According to ML-HSE06 + spin-orbit coupling, the In₀.₀₆₂₅Al₀.₉₃₇₅As₀.₄₃₇₅P₀.₅₆₂₅/AlAsSb (37.5% Sb) interface (substrate: InP(001)) (remark: this method failed a lab check) has a conduction band offset of AlAs₀.₆₂₅Sb₀.₃₇₅ with respect to In₀.₀₆₂₅Al₀.₉₃₇₅As₀.₄₃₇₅P₀.₅₆₂₅ of 0.4 eV.
At the ML-DFT (r2SCAN) level, La3Cd on amorphous Al2O3 (remark: a learned potential made the glass; this method failed a lab check) shows an eWF of 3.4 eV.